Compound & Space group & Theory & Onset of direct absorption at 10 per μm [eV] \\
\hline
Bi2CBrF & P3m1 & ML-r2SCAN+rVV10 shifted to the HSE06 gap & 2.74 \\
orthorhombic BiSeBr & Pnma & ML-r2SCAN shifted to the HSE06 gap + spin-orbit coupling & 2.14 \\
cubic Sc$_{7}$Cr$_{3}$O$_{13}$F & F$\bar{4}$3c & ML-r2SCAN+U shifted to the HSE06 gap & 3.73 \\
monoclinic OsTl$_{2}$Cl$_{4}$Br$_{2}$ & C2/m & ML-r2SCAN+rVV10 shifted to the HSE06 gap & 2.40 \\